a-Al–Y–Si–Ti–O (30.1 at.% Al, 4.7 at.% Y, 2 at.% Si, 2.3 at.% Ti and 60.9 at.% O) / ML-r2SCAN (remark: a learned potential made the glass) / formation energy -3.20 eV/atom
a-AsSbS (atomic ratio As:Sb:S = 39:12:49) / ML-r²SCAN+D3 (remark: a learned potential made the glass) / formation energy -0.06 eV/atom
a-SbTeSe (atomic ratio Sb:Te:Se = 11:37:52) / ML-r²SCAN+D3 (remark: a learned potential made the glass) / formation energy 0.03 eV/atom
amorphous Sb85Sr15 oxide / ML-r2SCAN (remark: a learned potential made the glass) / formation energy -1.97 eV/atom